Estimated by a model fitted to DFT

Within surrogate hybrid DFT (HSE06), the B–Be complex (B_Ga–Be_In) in CuAu-type InGaAs2 (ordered alloy) is found to have an E_bind (B_Ga[0] + Be_In[-] → (B_Ga–Be_In)[-], > 0 is attractive) of -0.17 eV. Within ML-estimated hybrid DFT (HSE06), Si on O's site next to Zn on Al's site in α-Al2O3 (R-3c) (remark: shallow levels aren't counted) is found to have a (+/-) charge transition level above the VBM of 3.65 eV. Within ML-predicted DFT (r2SCAN), Mo migration by the interstitial mechanism in TiO2 (I41/amd) (anatase, charge +6) is found to have a migration barrier of 2.28 eV. The Mo–Na complex (Mo_Ga–Na_Ga) in wurtzite gallium(III) nitride (P63mc) was studied in ML-predicted hybrid DFT (HSE06), where its E_bind (Mo_Ga[2+] + Na_Ga[2-] → (Mo_Ga–Na_Ga)[0], > 0 is attractive) equals 2.02 eV.